Estimates from a network trained on simulations for materials that may not exist

Calculations on La$_2$Te$_3$ (#15) with ML-rev-vdW-DF2 yield an estimated minimum direct energy gap of 0.95 eV. Calculations on ZrTiSn$_2$Rh$_4$Au$_8$ (#63) with ML-r2SCAN yield an interband imaginary permittivity ε″ at 0.75 eV of 45.2. With ML-r2SCAN, we obtain for Sc$_5$PdAu$_4$ (#123) a product of resistivity and electron mean free path along the most favourable axis of 9.5 ×10⁻¹⁶ Ω m². With ML-r2SCAN, we obtain for Cu$_2$Ga (#36) a reflectance at 450 nm of 61.2 %. With ML-r²SCAN+rVV10, we obtain for Mn$_5$Sb$_3$ (#193) a net spin moment of 1.860 μB per atom. Calculations on orthorhombic In1 Rh1 Se3 (Pnma, #62) with ML-r²SCAN+rVV10 shifted to the HSE06 gap yield a birefringence Δn at long wavelengths of 0.196. With ML-r²SCAN+U, we obtain for BaVOCl$_3$ (#55) a zero-point vibrational energy of 38.4 meV per atom. With ML-r2SCAN, we obtain for Ag2Cr3GeTe8 (R-3m) a vibrational free energy F$_{vib}$ at T = 600 K of -206 meV per atom.